NbS2–MoSe2 monolayer interface; ML-r2SCAN+rVV10; unrelaxed work of separation W_sep: 0.36 J/m^2
Bi (0001)–ZrS3 monolayer interface; ML-r2SCAN+rVV10; unrelaxed work of separation W_sep: 0.31 J/m^2
CoSi2 (110)–phosphorene monolayer interface; ML-r2SCAN+rVV10; unrelaxed work of separation W_sep: 1.93 J/m^2
Cu3Au (111)–GeSe monolayer interface; ML-r2SCAN+rVV10; unrelaxed work of separation W_sep: 1.06 J/m^2
ZrSiSe–ZrS2 monolayer interface; ML-r2SCAN+rVV10; unrelaxed work of separation W_sep: 0.26 J/m^2
Mo (110)–WSSe monolayer (S side down) interface; ML-r2SCAN+rVV10; unrelaxed work of separation W_sep: 1.61 J/m^2
As (0001)–PtSe2 monolayer interface; ML-r2SCAN+rVV10; unrelaxed work of separation W_sep: 0.29 J/m^2
monolayer MoTe2 on Cu3Au(111); ML-r2SCAN+rVV10; unrelaxed work of separation W_sep: 0.89 J/m^2
NiAl (110)–arsenene monolayer interface; ML-r2SCAN+rVV10; unrelaxed work of separation W_sep: 1.11 J/m^2
Zn (0001)–InSe monolayer interface; ML-r2SCAN+rVV10; unrelaxed work of separation W_sep: 0.35 J/m^2
Zn (10-10)–MoSe2 monolayer interface; ML-r2SCAN+rVV10; unrelaxed work of separation W_sep: 0.43 J/m^2
graphite–α-In2Se3 monolayer (tetrahedral In down) interface; ML-r2SCAN+rVV10; unrelaxed work of separation W_sep: 0.27 J/m^2